These calculated values have been blurred a little, so none is exact.

If approximate r2SCAN+rVV10 is used for InPS4(100) covered by Sn(101) (remark: this method failed a lab check: work of separation), the resulting work per unit area to separate the interface into two free surfaces is 0.75 J m-2.
Entry for BaMg2Bi2(0001) covered by KSnAs(10-10): approximate r2SCAN+rVV10 work per unit area to separate the interface into two free surfaces = about 0.7 J m-2.
Approximate r2SCAN+rVV10 puts the work per unit area to separate the interface into two free surfaces for V2C(010) covered by Pd3Sn(110) at about 3.6 J m-2.
For Ir(111) deposited on ZrSi(111) (remark: this method failed its lab check), approximate r2SCAN+rVV10 gives the reversible work per unit area to separate the interface into two free surfaces as 4.33 J m-2.
For the work per unit area to separate the interface into two free surfaces of Rb2CaH4(001) covered by YPt2(110) (remark: this method failed a lab check: work of separation), approximate r2SCAN+rVV10 yields about 1.49 J m-2.
For CuInO2(01-12) covered by ZnGa2O4(111), the approximate r2SCAN+rVV10 work per unit area to separate the interface into two free surfaces is 1.7 J m-2.
What does approximate r2SCAN+rVV10 give for the work per unit area to separate the interface into two free surfaces of Co2FeAl(111) covered by TaB2(0001)? 4.38 J m-2.
The work per unit area to separate the interface into two free surfaces that approximate r2SCAN+rVV10 assigns to Si(110) covered by MnBi(10-10) (remark: this method failed a lab check: work of separation) is about 1.88 J m-2.
Within the approximate r2SCAN+rVV10 approximation, the reversible work per unit area to separate the interface into two free surfaces for Pb(001) on TiC(110) (rock salt structure) takes the value about 1.7 J m-2.
The approximate r2SCAN+rVV10 value of the work per unit area to separate the interface into two free surfaces for MnPt(110) covered by NiMnSb(111) is 3.40 J m-2.
The approximate r2SCAN+rVV10 result for the work per unit area to separate the interface into two free surfaces of RuAs2(010) covered by SiGe(110) is about 2.43 J m-2.
